Formula, Symmetry, Theory, Remark, Result
Ba₂InN₄P(110) surface, "Ama2, orthorhombic", ML-r²SCAN, -, ionization potential 2.4 eV
Zn₀.₅₆₂₅Cd₀.₂₅Mg₀.₁₈₇₅Te–CdS heterointerface grown on AlAs(001), -, ML-HSE06+SOC, this method failed a lab check, band offset CBM(CdS) − CBM(Zn₀.₅₆₂₅Cd₀.₂₅Mg₀.₁₈₇₅Te) -1.0 eV